| Crystal | Symmetry | Functional | Result |
|---|---|---|---|
| Sr₃CaGe₁₂Au₁₆ | No. 8 | ML-r2SCAN | interband ε2 averaged over 800–2500 nm 44.3 |
| C6H18I4N2Pb | P21/c | ML-HSE06 | estimated min. direct gap 2.92 eV |